tetragonal YIr2Ge2 (No. 139) by ML-r2SCAN -> phonon contribution to the Helmholtz free energy (T = 600 K) -163 meV/atom